# A fitted model's guesses for real and hypothetical materials

1. Ti<sub>2</sub>Ga<sub>4</sub>Ni<sub>3</sub>Sn<sub>5</sub> (Fm-3), (210) surface: ML-PBEsol work function Φ 4.38 eV
2. RbAg (R-3m), (0001) surface: ML-r2SCAN *NH<sub>3</sub> adsorption energy ΔE from r2SCAN -0.36 eV
3. junction between PbZr<sub>0.25</sub>Sn<sub>0.75</sub>O<sub>3</sub> and BiYO<sub>3</sub>, pseudomorphic on BaHf<sub>0.75</sub>Ti<sub>0.25</sub>O<sub>3</sub>(001): an ML model of a dielectric-dependent hybrid + spin-orbit coupling (remark: this method failed a lab check) ΔE<sub>v</sub> (PbZr<sub>0.25</sub>Sn<sub>0.75</sub>O<sub>3</sub> relative to BiYO<sub>3</sub>) -0.53 eV
4. Ca<sub>3</sub>Hf<sub>2</sub>Mn<sub>2</sub>O<sub>9</sub> (I4/mmm): ML-r2SCANh static relative permittivity 32.1
5. a-Hf<sub>57</sub>P<sub>43</sub> (at.%): ML-r2SCAN+rVV10 (remark: a learned potential made the glass) modulus of elasticity in tension 148 GPa
6. Lu6CuB9O23 (P21/m, No. 11): ML-HSE06 ε<sub>inf</sub> 3.32
7. ZrNi<sub>2</sub>Ga in contact with InP(100): ML-r2SCAN with HSE06 band edges (remark: this method failed a lab check) E<sub>c</sub> − E<sub>F</sub> at the interface 0.20 eV
8. BaAg<sub>2</sub>SiSe<sub>4</sub> (P3m1): ML-r2SCAN ε<sub>inf</sub> 6.43
9. crystalline Ir3W on amorphous Al2O3: ML-r2SCAN (remark: a learned potential made the glass) unrelaxed work of separation 1.97 J/m2
10. NbN(100) (Fm-3m) on a ScCl<sub>3</sub>(0001) (R-3) substrate: ML-r2SCAN+rVV10 with HSE06 band edges (remark: this method failed a lab check) E<sub>c</sub> − E<sub>F</sub> at the interface 0.65 eV
11. Be2AlPN4 (Pc): ML-r2SCAN+rVV10 effective hole mass 1.53 m_e
12. Y<sub>2</sub>Au<sub>4</sub>Ga<sub>5</sub> (Fmmm): ML-r2SCAN ω<sub>p</sub> 4.07 eV
13. RbKO (P4/nmm): ML-r2SCAN ε<sub>∞</sub> (r2SCAN) 3.04
14. trititanium aluminide (Immm), (101) surface: ML-r2SCAN work function Φ 3.90 eV
15. AgI (F-43m), (111) surface: ML-r2SCAN+D4 valence band maximum below the vacuum level 6.03 eV
16. amorphous Mg68Al23Ca9 oxynitride with 23% N: ML-r2SCAN+rVV10 (remark: a learned potential made the glass) dens. 2.91 g cm⁻³
17. Sr<sub>2</sub>CuZn (R3m): ML-r2SCAN+rVV10 predicted VBM–CBM gap 0.00 eV
18. MgNb<sub>2</sub>CuO<sub>7</sub> (P2): ML-r2SCAN static relative permittivity 22.9
19. LaPd in contact with amorphous ZrO<sub>2</sub>, with 4.5 O/nm² at the interface: ML-r2SCAN (remark: a learned potential made the glass) unrelaxed work of separation 3.77 J/m2
20. monolayer PtSe<sub>2</sub>/IrO<sub>2</sub>(110) interface: ML-r2SCAN+rVV10 unrelaxed work of separation W<sub>sep</sub> 0.77 J/m2
21. Fr<sub>3</sub>Sc<sub>4</sub>In<sub>3</sub>Ge<sub>13</sub> (R3m): ML-r2SCAN E<sub>form</sub> -0.36 eV atom⁻¹
22. ScPt<sub>8</sub> (I4/mmm): ML-r2SCAN ω<sub>p</sub> 5.79 eV
23. a-Ti<sub>19</sub>Al<sub>17</sub>N<sub>50</sub>H<sub>14</sub> (at.%, ρ = 1.827 g/cm³): ML-r2SCAN+rVV10 (remark: a learned potential made the glass) formation energy -1.40 eV atom⁻¹
24. MoB on O-terminated diamond(001): ML-r2SCAN specific interfacial energy -0.93 J/m2